Machine-learning estimates.

## CaCo3Si2 in Imma
ML-r2SCAN results
bulk elastic modulus: 152 GPa

## cubic ordered Mg$_{0.25}$Cd$_{0.75}$S in P$\bar{4}$3m, no. 215, substitutional Er impurity at the Cd site (Er$_{\mathrm{Cd}}$)
ML-HSE06 results
remark: further charges may be stable; 4f levels left out
E(+/0) - E$_{VBM}$: 2.7 eV